ML-r2SCAN gives tetragonal Hf<sub>2</sub>AlCu (P4/mmm, tetragonal) an Im ε<sub>inter</sub> at ħω = 1 eV of 38.0.
ML-r2SCAN predicts that tetragonal ScNb<sub>2</sub>Ru<sub>3</sub> (P4/mmm, tetragonal) has an Im ε<sub>inter</sub> at ħω = 1 eV of 31.9.
ML-r2SCAN gives orthorhombic Zn<sub>7</sub>AgPtRh<sub>5</sub> (Immm, orthorhombic) an Im ε<sub>inter</sub> at ħω = 1 eV of 23.1.
ML-r2SCAN+rVV10 predicts that orthorhombic Y<sub>7</sub>Te<sub>2</sub>Se<sub>6</sub> (Fmmm, orthorhombic) has an Im ε<sub>inter</sub> at ħω = 1 eV of 10.6.
ML-r2SCAN predicts that hexagonal La<sub>3</sub>Rh<sub>2</sub>SiMg<sub>3</sub> (P-62m, hexagonal) has an Im ε<sub>inter</sub> at ħω = 1 eV of 34.2.
ML-r2SCAN predicts that monoclinic La<sub>2</sub>Ag<sub>2</sub>Mg<sub>3</sub> (C2/m, monoclinic) has an Im ε<sub>inter</sub> at ħω = 1 eV of 40.0.
ML-r2SCAN gives Ca2Ag3Pd2Au (Cmcm) an Im ε<sub>inter</sub> at ħω = 1 eV of 29.2.
ML-r2SCAN predicts that orthorhombic Sr<sub>2</sub>Sc<sub>3</sub>F (Pmc2<sub>1</sub>, orthorhombic) has an Im ε<sub>inter</sub> at ħω = 1 eV of 24.1.
ML-r2SCAN gives Sr2Zr3Al4AgPd2 (Amm2) an Im ε<sub>inter</sub> at ħω = 1 eV of 34.3.
ML-r2SCAN gives monoclinic TiGa<sub>4</sub>HPd<sub>12</sub> (Pm, monoclinic) an Im ε<sub>inter</sub> at ħω = 1 eV of 39.1.
ML-r2SCAN gives orthorhombic Y<sub>4</sub>CoAu<sub>3</sub>N<sub>4</sub> (Ima2, orthorhombic) an Im ε<sub>inter</sub> at ħω = 1 eV of 15.5.
ML-r2SCAN gives Ca2TiIn3 (P4/mmm) an Im ε<sub>inter</sub> at ħω = 1 eV of 31.3.
ML-r2SCAN predicts that tetragonal CuFe<sub>2</sub>GeSe<sub>4</sub> (P4/mmm, tetragonal) has an Im ε<sub>inter</sub> at ħω = 1 eV of 16.4.
ML-r2SCAN+rVV10 gives Ba6Th3CoBiPt3 (P4/m) an Im ε<sub>inter</sub> at ħω = 1 eV of 23.1.
ML-r2SCAN gives C15 NdPt<sub>2</sub> an Im ε<sub>inter</sub> at ħω = 1 eV of 44.8.
ML-r2SCAN+rVV10 gives monoclinic Hf<sub>4</sub>Ga<sub>2</sub>PTe (P2/m, monoclinic) an Im ε<sub>inter</sub> at ħω = 1 eV of 25.0.